Rough figures, taken from calculations and perturbed at random

Q: What does approximate HSE06 give for a nearest-neighbor pair of a Sc_Ga substitution and C replacing a N atom in wurtzite GaN (P63mc)?
A: The ε(+3/0) referenced to the valence band edge is -0.38 eV.

Q: What does approximate HSE06 give for one N atom in place of a host O atom directly beside the N_O substitutional defect in Cu2O (Pn-3m)?
A: The transition level above valence band (0/-1) is 0.95 eV.

Task: estimate the approximate HSE06 result for the V_Si-H_i complex in zinc-blende SiGe (an ordered alloy).
Answer: +1/0 thermodynamic level (from VBM) 0.43 eV

Task: estimate the approximate HSE06 result for a nearest-neighbor pair of interstitial H and C at an Al site in alpha-Al2O3 (R-3c) (remark: the host may rearrange around C_Al–H_i(-3); the host may rearrange around C_Al(-2)).
Answer: association energy for C_Al(-2) + H_i(-1) → C_Al–H_i(-3) 3.67 eV